{"compound": "K2Li4Al2BO9", "space_group": "P21/c", "method": "ML-r2SCAN+U", "effective mass of holes [m_e]": 10.8}
{"compound": "BaRuP", "space_group": "P4/nmm", "method": "ML-r²SCAN", "remark": "without LO-TO splitting", "highest optical phonon frequency at Γ [cm^-1]": 374}
{"compound": "RaCa2MgSi2O8", "space_group": "P-3", "method": "ML-r²SCAN", "CBM effective mass [m_e]": 0.42}
{"compound": "amorphous Hf0.81W0.19O2.19", "method": "ML-r2SCAN+rVV10", "remark": "a learned potential made the glass", "E [GPa]": 112}
{"compound": "Ba11CaP2Pd(011) surface", "space_group": "P21/c", "method": "ML-r²SCAN", "WF [eV]": 2.28}
{"compound": "NaAs4N7", "space_group": "C2/c", "method": "ML-r2SCAN+rVV10", "predicted VBM–CBM gap [eV]": 2.68}
{"compound": "KScCdBr6", "space_group": "P42mc", "method": "ML-r2SCAN+rVV10", "effective mass of holes [m_e]": 2.54}
{"compound": "cubic AlSb(111)B/tetragonal MgF2(100) heterostructure", "method": "ML-r2SCAN+rVV10 with HSE06 band edges", "barrier height for holes going from AlSb to MgF2 [eV]": 6.85}
{"compound": "YRhZn11", "space_group": "C2/m", "method": "ML-r²SCAN", "room-temperature resistivity [uOhm cm]": 23.2}
{"compound": "TaPtPd2(111) surface", "space_group": "Cmcm", "method": "ML-r²SCAN", "WF [eV]": 4.69}
{"compound": "K2NaVS4", "space_group": "Fddd", "system": "at 300 K", "method": "ML-r2SCAN+rVV10", "lattice contribution to thermal conductivity in the isotopically pure limit [W m-1 K-1]": 0.53}
{"compound": "Ir", "space_group": "Fm-3m", "system": "dilute N impurity", "method": "ML-r²SCAN", "enthalpy of solution from the pure element [eV]": 2.82}
{"compound": "K9Ti5ON9", "space_group": "Ima2", "method": "ML-r²SCAN", "bulk modulus B [GPa]": 53}
{"compound": "RbBSe3", "space_group": "P21/c", "system": "Br at the Se position", "method": "ML-HSE06", "remark": "further charges may be stable", "trap level E_t − E_v (+/0) [eV]": 0.95}
{"compound": "LaCuSn2Ru2", "space_group": "Fd-3m", "method": "ML-r²SCAN", "plasma energy [eV]": 3.11}
{"compound": "two-layer SiP", "method": "ML-r2SCAN+rVV10", "remark": "this method failed a lab check", "work of adhesion [J/m²]": 0.255}
{"compound": "Li4CrVO6", "space_group": "C2", "method": "ML-r2SCAN+U and HSE06", "static ε_r": 24.3}
{"compound": "ordered MgTe0.25S0.75", "space_group": "Pmn21", "system": "vacancy-mediated S self-diffusion, ion charge: -2, path: the easiest", "method": "ML-r2SCAN on a learned potential's paths", "activation barrier for hopping [eV]": 1.20}
{"compound": "Cs2Ac2USe6", "space_group": "P-1", "method": "ML-r2SCAN+rVV10", "formation energy per atom [eV atom⁻¹]": -1.91}
{"compound": "ZrMo2 on top of α-Ga2O3(0001)", "method": "ML-r2SCAN with HSE06 band edges", "remark": "this method failed a lab check", "electron Schottky barrier [eV]": 0.24}
{"compound": "C14 LaOs2", "method": "ML-r²SCAN", "shear modulus G [GPa]": 27.2}
{"compound": "MgZnGa2Al2S2Se6", "space_group": "Fmm2", "method": "ML-r2SCAN+rVV10", "predicted VBM–CBM gap [eV]": 2.09}
{"compound": "tetragonal Pb2ZrTiO6(110) [perovskite (100)]/tetragonal AlInP2(001) [zincblende (100)] heterostructure, lattice match 2", "method": "ML-r2SCAN+rVV10 with HSE06 band edges", "barrier height for holes going from Pb2ZrTiO6 to AlInP2 [eV]": -0.89}
{"compound": "Cd3SeS2(311) surface", "space_group": "Fdd2", "system": "from the bulk band edges", "method": "ML-HSE06", "E_vac − E_VBM [eV]": 6.53}
{"compound": "Dy3ScGa2", "space_group": "Ibam", "method": "ML-r²SCAN", "plasma energy [eV]": 2.01}
{"compound": "InSbTe", "space_group": "P21/m", "system": "Mg at the In position", "method": "ML-r2SCAN+rVV10 with HSE06 band edges", "remark": "further charges may be stable", "trap level E_t − E_v (0/-) [eV]": 0.03}
{"compound": "YRuIrSn", "space_group": "F-43m", "method": "ML-r²SCAN", "formation energy per atom [eV atom⁻¹]": -0.55}
{"compound": "FrY2Ti3N6", "space_group": "P-3m1", "method": "ML-r²SCAN", "shear modulus G [GPa]": 95}
{"compound": "Ca3MgSe2S2", "space_group": "P-1", "method": "ML-r2SCAN+rVV10", "bulk modulus B [GPa]": 60}
{"compound": "Al0.6875Ga0.3125As0.875P0.125/Al0.8125Ga0.1875As0.3125P0.6875 heterojunction grown on InP(001)", "method": "ML-HSE06 + SOC", "remark": "this method failed a lab check", "barrier height for electrons going from Al0.6875Ga0.3125As0.875P0.125 to Al0.8125Ga0.1875As0.3125P0.6875 [eV]": -0.24}
{"compound": "BaTiO3/Ba0.5Sr0.5HfO3 heterojunction grown on BaSnO3(001)", "method": "an ML model of a dielectric-dependent hybrid + SOC", "remark": "this method failed a lab check", "barrier height for electrons going from BaTiO3 to Ba0.5Sr0.5HfO3 [eV]": 2.24}
{"compound": "CoAl(110) on Sr2TiO4(001) (K2NiF4 structure)", "method": "ML-r2SCAN+rVV10 with HSE06 band edges", "electron Schottky barrier [eV]": 0.69}